Read every value below as a machine-learned estimate of what the stated method would give, not as a calculation or measurement. Some random noise has been added.

The segregation energy (final minus initial energy as the dopant leaves the semiconductor interior for the best interface site) for the Sn-on-Si substitution where YIn meets Si(111) (remark: an idealized interface), according to ML-predicted r2SCAN, is -0.83 eV.
As for monoclinic ZrO2 with Sb occupying one Zr site sitting right next to a single H interstitial, the binding energy (separated minus paired, all defects neutral) with ML-predicted HSE06 comes out at 0.9 eV.
The predicted segregation energy (negative when the best interface site is more stable than a site inside the semiconductor) for substitutional Al on the Si site where Zr5Ge3 meets Si(001) (remark: an idealized interface), using ML-predicted r2SCAN, is -2.6 eV.
System: WB(112) (α-MoB structure) coated with NiAl(110), with Cl at a dose of 1.2e15 cm^-2 at the boundary (remark: this method has passed no lab check, and failed one on pairs that react); functional: ML-predicted r2SCAN+rVV10; separation energy per unit area (after relaxation, impurity kept on the side that minimizes the energy): 1.3 J/m2.
The ML-predicted HSE06 number for the attachment energy (one extra neutral interstitial joining a neutral cluster, positive if bound) of a dopant-vacancy complex of composition C3V in silicon with the Sc_i defect attached is 6.2 eV.
Entry for Ag on Ge(111) with an interstitial vanadium atom at the interface (remark: an idealized interface): ML-predicted r2SCAN interfacial dopant segregation energy = about -1.63 eV.
The ML-predicted r2SCAN value of the relaxed work of adhesion for Co(0001) in contact with Al-ended V2AlC(0001) (211 MAX structure) across an interface containing Mg at an areal density of 8.0 nm^-2 (remark: not checked against measurements) is 1.6 J/m².
This section concerns the O_i defect next to one Cd atom in place of a host Si atom in Si (Fd-3m), whose pair stabilization energy (energy saved by combining two neutral defects into a neutral complex) in ML-predicted HSE06 is 0.5 eV.
Modelling the Pt_i defect in the first coordination shell of an extra Pt atom between lattice sites in germanium (remark: all defects neutral) with ML-predicted HSE06, one finds that the pair binding energy is about 1.4 eV.
The table lists the ML-predicted HSE06 complex binding energy (sum of the two neutral formation energies minus that of the neutral pair) for C at a site normally held by As directly beside Co substituting for Ga in GaAs as about -0.2 eV.
In the case of a complex of the H_P substitutional defect and substitutional Ba on the Ga site at nearest-neighbour separation in zinc-blende GaP (remark: all defects neutral), the pairwise binding energy from ML-predicted HSE06 is 2.8 eV.
This section concerns the nearest-neighbour configuration of interstitial Pd and Cl occupying one C site in C (Fd-3m), whose pair stabilization energy (energy saved by combining two neutral defects into a neutral complex) in ML-predicted HSE06 is 2.5 eV.
The ML-predicted r2SCAN value of the relaxed work of separation for Cr(110)/rhombohedral oxyfluoride-type YOF(0001) with 6.0 atoms of S per square nanometre between film and substrate (remark: not checked against measurements) is about 0.1 J/m2.
Evaluating the segregation energy (final minus initial energy as the dopant leaves the semiconductor interior for the best interface site) for Te on a host lattice site at the interface that Ge(001) forms with YPd3 (remark: an idealized interface) with ML-predicted r2SCAN gives -1.7 eV.
For the relaxed separation work (lower of the values for leaving the impurity on the film or on the substrate) of the TiN(001)/tungsten carbide-type TaN(10-10) interface after the addition of C at an areal density of 7.1 nm^-2 (remark: not checked against measurements), ML-predicted r2SCAN yields 0.48 J/m².
